# Estimates from a network trained on simulations for known or invented materials (not simulated directly)

Q: What does ML-r2SCAN give for Ir4Ni3Rh9Al8 (Pmma, no. 51)?
A: The heat of formation is -0.75 eV atom⁻¹.

Q: What does ML-r2SCAN give for Pt and S on each other's sites in PtTeS (P3m1) (charge: 0)?
A: The E_f (close antisite pair) is 2.25 eV.

Task: estimate the ML-HSE06 result for interstitial O in ScMoO4F (C2/m, no. 12) (remark: further charges may be stable).
Answer: charge-state transition level (+1/0) referenced to the VBM 1.56 eV

Q: What does ML-r2SCAN give for paired W-on-V and V-on-W antisites in NbV6InMo3W4 (P3m1, no. 156) (charge: 0)?
A: The E_f (close antisite pair) is -0.26 eV.

Task: estimate the ML-r2SCAN+rVV10 result for amorphous Si87Sn8Ga5 oxide (remark: a learned potential made the glass).
Answer: volumetric mass density 2.60 g cm⁻³

Q: What does ML-r2SCAN+D3 give for glassy Ge18S70Se12 (remark: a learned potential made the glass)?
A: The form. energy is -0.10 eV atom⁻¹.

Q: What does ML-r2SCAN give for a dilute Zr solute in Sn (Fd-3m)?
A: The heat of solution with respect to the pure elemental solute is 1.67 eV.

Task: estimate the ML-r2SCAN result for a dilute La solute in Pt (P4132).
Answer: heat of solution with respect to the pure elemental solute -2.62 eV

Task: estimate the ML-r2SCAN with HSE06 band edges result for GaSb(001) with an ErAs overlayer (remark: this method failed a lab check; 4f levels left out).
Answer: n-type SBH 0.41 eV

Task: estimate the ML-r2SCAN+rVV10 result for double-layer TaP3 (remark: this method failed a lab check).
Answer: separation energy per unit area 0.434 J/m^2

Task: estimate the ML-r2SCAN+rVV10 result for CuTeSe2 (Cm, no. 8).
Answer: heat of formation -0.03 eV atom⁻¹

Q: What does ML-r2SCAN give for an amorphous SiO2/HfO2 gate stack with 75% Tb–25% Ta oxide dipole layer (remark: a learned potential made the glass; this method failed a lab check; the HfO2 is largely crystalline)?
A: The threshold voltage shift is -0.288 V.

Task: estimate the ML-r2SCAN+rVV10 result for Li4CrBiS5 (Pca21) (at 300 K).
Answer: κ_L (isotopically pure) 2.22 W m-1 K-1

Task: estimate the ML-r2SCAN+rVV10 with HSE06 band edges result for the Ag(100)–ML h-BN interface (remark: this method failed a lab check).
Answer: n-type SBH 2.47 eV

Task: estimate the ML-r2SCAN result for NaC2S3N2H3 (P21/m, no. 11).
Answer: high-frequency relative permittivity 3.25

Q: What does ML-r2SCAN+rVV10 with HSE06 band edges give for P2/c MgWO4(11-1) on C2/m AlNbO4(001)?
A: The valence-band edge of the film above that of the substrate is -0.13 eV.